Ca7Nb8O24 (space group Pmm2) by ML-r2SCAN → enthalpy of formation -3.08 eV atom⁻¹
monolayer MoSi2N4 on AuAl2(111) by ML-r2SCAN+rVV10 → work per unit area to rigidly separate the interface 0.30 J/m²
Pb2Sb2S5 (space group C2/m, no. 12) by ML-r2SCAN → bulk modulus B0 26.3 GPa
La2Y6Si3 (space group P-62m, no. 189) by ML-r2SCAN → bulk modulus B0 54 GPa
BaNiInO4 (space group P3, no. 143), (0001) face, from the bulk band edges by ML-HSE06 → VBM depth below vacuum 4.26 eV
CsIr4GaHf2Ge (space group P-1), (021) surface by ML-r2SCAN+rVV10 → E_vac − EF 3.04 eV
TaTi3GaS8 (space group F-43m, no. 216), interstitial S (S_{i}) diffusion, path: the easiest by ML-HSE06 on a learned potential's paths → Em 0.46 eV
Al3NbO6 (space group R-3), (02-21) surface by ML-r2SCAN → surface energy 1.50 J/m²
Sb (space group R-3m, no. 166), Au as a dilute alloying solute by ML-r2SCAN+rVV10 → dissolution energy from the elemental solute 0.64 eV
Er5Si3/Si(001) contact, with Mg segregation by ML-r2SCAN with HSE06 band edges (remark: this method failed a lab check; 4f levels left out) → Ec − EF at the interface 0.20 eV
SrAg2SnF8 (space group P2/m, no. 10) by ML-r2SCAN → conduction-band effective mass 0.58 m_0
GeP (space group C2/m, no. 12), Br interstitial defect by an ML model of the study of a defect (r2SCAN+rVV10, against HSE06's band edges) (remark: further charges may be stable) → formation energy of the defect with the Fermi level at mid-gap, under growth conditions that favour it 2.75 eV
Hf-ended HfB2(0001) (aluminium diboride structure)–Zn(0001) interface by ML-r2SCAN+rVV10 (remark: this method failed a lab check) → interface separation energy 3.41 J/m²
Fe3Ag2In6Al13O36 (space group Cm) by ML-r2SCAN → bulk modulus B0 190 GPa
Ir (space group Fm-3m, no. 225), Mn as a dilute alloying solute by ML-r2SCAN → dissolution energy from the elemental solute -0.92 eV
PdTiTe4 (space group P2/m, no. 10) by ML-r2SCAN → room-temperature resistivity 79 uOhm cm
Pt3Pb on GaN(000-1) by ML-r2SCAN with HSE06 band edges (remark: this method failed a lab check) → Ec − EF at the interface 1.76 eV
SmTiO2N (space group Pmn21), (120) surface by ML-r2SCAN → surface energy 1.44 J/m²
Sr2SnO4 (space group I4/mmm, no. 139), at 300 K by ML-r2SCAN → κL (isotopically pure) 3.6 W/m·K
Ga3AsS3 (space group R3m, no. 160), Ga monovacancy, in the growth that favours it most by ML-r2SCAN+rVV10 with HSE06 band edges (remark: further charges may be stable) → midgap formation energy 2.05 eV
In0.9375Ga0.0625As/CdS0.9375Te0.0625 on GaAs(001) by ML-HSE06+SOC (remark: this method failed a lab check) → Ec(second layer) - Ec(first layer) 0.13 eV
WMoS4 (space group Cmm2), F on S's site by ML-HSE06 (remark: further charges may be stable) → charge-state transition level (−/0) referenced to the VBM 1.43 eV
glassy Si34Ti1.8O49.4N14.8 by ML-r2SCAN (remark: a learned potential made the glass) → estimated Eg (with band tails) 2.39 eV
Ca4In5Se (space group R-3m, no. 166), (10-14) face by ML-r2SCAN+rVV10 → E_vac − EF 3.31 eV
Ti (space group P63/mmc), dilute Ga solute by ML-r2SCAN → dissolution energy from the elemental solute -1.15 eV
FeNbO4 (space group P2/c, no. 13) by ML-r2SCAN+U (remark: without LO-TO splitting) → highest-frequency Γ mode without LO–TO splitting 809 cm-1
In0.125Ga0.875As/Al0.875Ga0.125As0.8125P0.1875 heterojunction on a (001) Ge substrate by ML-HSE06+SOC (remark: this method failed a lab check) → Ev(first layer) - Ev(second layer) 0.59 eV
AlSr–a-Al2O3 interface by ML-r2SCAN (remark: a learned potential made the glass; this method failed a lab check) → EWF 3.27 eV
La3Y2Ag5Te5 (space group P4/mmm, no. 123) by ML-r2SCAN → bare plasma frequency ωpl 3.17 eV
PdSb32O47 (space group R3, no. 146) by ML-r2SCAN+rVV10 → mh* 12.7 m_0
LuPO4(100) deposited on GdScO3(110) by ML-r2SCAN+rVV10 with HSE06 band edges (remark: 4f levels left out) → Ev(film) - Ev(substrate) -1.15 eV
AgSeS (space group Pnma, no. 62), (101) face, from the bulk band edges by ML-HSE06 → VBM depth below vacuum 5.48 eV